Y-Ni-Zn-In compound Y₂Ni₂ZnIn₃ (space group Cm); ML-r²SCAN; formation energy with spin-orbit coupling: -0.49 eV/atom
Sr-Pb compound Sr₂Pb₃ (space group P4/mbm); ML-r²SCAN; formation energy with spin-orbit coupling: -0.60 eV/atom
ScMn₂InTe₅ (scandium manganese indium telluride) (space group P4/mmm); ML-r²SCAN; formation energy with spin-orbit coupling: -0.65 eV/atom
La-Pt-Au compound La₄Pt₂Au (space group R-3m); ML-r²SCAN; formation energy with spin-orbit coupling: -0.93 eV/atom
Ti-Ru-Ir-Mg compound Ti₃RuIr₂Mg₃ (space group Amm2); ML-r²SCAN; formation energy with spin-orbit coupling: -0.53 eV/atom
K2ZnTe3O12 (space group P63); ML-r²SCAN; formation energy with spin-orbit coupling: -1.20 eV/atom
Hf-Rh-Cu compound HfRh₂Cu (space group Pmmn); ML-r²SCAN; formation energy with spin-orbit coupling: -0.60 eV/atom
RaNiF₆ (radium nickel fluoride) (space group C2/m); ML-r²SCAN+U; formation energy with spin-orbit coupling: -2.73 eV/atom
Co-Ir compound Co₅Ir (space group P-62m); ML-r²SCAN; formation energy with spin-orbit coupling: 0.04 eV/atom
Sn-Hf-Zr-Zn compound SnHfZrZn (space group Pc); ML-r²SCAN; formation energy with spin-orbit coupling: -0.39 eV/atom
K₄MgZnGe₂Se₄S₄ (space group C2/m); ML-r²SCAN+rVV10; formation energy with spin-orbit coupling: -1.06 eV/atom
Ti₂V₆ZnCrCo₂ (space group P-6m2); ML-r²SCAN; formation energy with spin-orbit coupling: -0.06 eV/atom
Ag₅HfSi₃ (silver hafnium silicide) (space group P6₃/mcm); ML-r²SCAN; formation energy with spin-orbit coupling: 0.05 eV/atom
V₃₂Fe₇Si₈Ru (space group I4₁/amd); ML-r²SCAN; formation energy with spin-orbit coupling: -0.33 eV/atom
Y-In-Mn compound Y₅In₂Mn (space group I4/mcm); ML-r²SCAN; formation energy with spin-orbit coupling: -0.34 eV/atom
Mg-Hg compound Mg₂Hg (space group Pnma); ML-r²SCAN; formation energy with spin-orbit coupling: -0.22 eV/atom